Machine-learning estimates, not calculations

ML-estimated DFT-HSE06 run on monoclinic hafnia (P21/c), Re–vacancy complex (Re_Hf–V_Hf) (remark: shallow levels aren't counted) finished: trap level Et − Ev (−/2+) = 1.24 eV
ML-predicted DFT-HSE06 run on 3C-silicon carbide, vacancy-assisted diffusion of substitutional La on C sites, -1 charge state finished: migration barrier = 4.88 eV
ML-DFT-HSE06 run on wurtzite gallium(III) nitride, Sn–O complex (Sn_Ga–O_i) finished: complex binding energy for Fermi level at the valence band maximum (positive = bound) = -0.42 eV
ML-DFT-r2SCAN run on tetragonal zirconium dioxide, Na diffusing interstitially, +1 charge state finished: migration barrier = 2.14 eV
ML-DFT-HSE06 run on diamond cubic Si (Fd-3m), interstitial Cr next to interstitial vanadium (V, which isn't a vacancy) finished: complex binding energy for neutral pair from neutral constituents (positive = bound) = 1.11 eV
surrogate DFT-HSE06 run on zincite (zinc(II) oxide), Ag–Cu complex (Ag_Zn–Cu_i) (remark: shallow levels aren't counted) finished: trap level Et − Ev (0/+) = 1.39 eV
ML-estimated DFT-HSE06 run on alpha-Al2O3 (R-3c), Cd on Al's site next to Ga on Al's site finished: complex binding energy for neutral pair from neutral constituents (positive = bound) = 0.05 eV
ML-predicted DFT-HSE06 run on wurtzite AlN (P63mc), Mn on Al's site next to Sn on Al's site finished: complex binding energy for Fermi level at the conduction band minimum (positive = bound) = -0.21 eV